Neural-network predictions for real and hypothetical materials (not simulated directly):

Calculations on a-Ti0.8Hf0.2O2 on Ge with ML-r2SCAN with hybrid band edges (remark: a learned potential made the glass; this method failed a lab check) yield a ΔE_c (Ti0.8Hf0.2O2 relative to Ge) of 1.26 eV.
Calculations on amorphous germanium zirconium gallium silicon oxide (Zr/(Ge+Zr+Ga+Si) = 0.3, Ga/(Ge+Zr+Ga+Si) = 0.24, Si/(Ge+Zr+Ga+Si) = 0.06) with ML-r2SCAN+rVV10 (remark: a learned potential made the glass) yield a material density of 4.62 g/cm^3.
Calculations on B2Al2GeO8 (space group P2_13, #198) with ML-r²SCAN yield an elastic shear modulus of 88 GPa.
With ML-r2SCAN+rVV10, we obtain for La2AcWO6Cl3 (space group P2_1/m, #11) an enthalpy of formation of -3.26 eV atom⁻¹.